Estimates from a network trained on simulations for possibly hypothetical materials.

Crystal; Space group; Functional; Estimated band gap [eV]
Ir4BSn3; R3, No. 146; ML-r2SCAN meta-GGA; 0.00
AcLu2Al22Os4; P2/m, No. 10; ML-r2SCAN meta-GGA; 0.00
Hf2Ti2BeNiAu; P4/mmm; ML-r2SCAN meta-GGA; 0.00
ScHgB; R-3m; ML-r2SCAN meta-GGA; 0.00
Rh3Ga4; Immm, No. 71; ML-r2SCAN meta-GGA; 0.00
KNa3H3Cl; R-3m, No. 166; ML-optB86b-vdW; 3.62
Ba12Fe5C15; P-62m, No. 189; ML-r2SCAN meta-GGA; 0.00
ScIrLa4; Pbam, No. 55; ML-r2SCAN meta-GGA; 0.00
PdAg3Au4; I4/mmm, No. 139; ML-r2SCAN meta-GGA; 0.00
LiTi3Ga2TcW13; Fm-3m, No. 225; ML-r2SCAN meta-GGA; 0.00
Li5Sr3Mg2; R-3m, No. 166; ML-r2SCAN+rVV10; 0.00
Ca2Pt2Ga; C2/c, No. 15; ML-r2SCAN meta-GGA; 0.00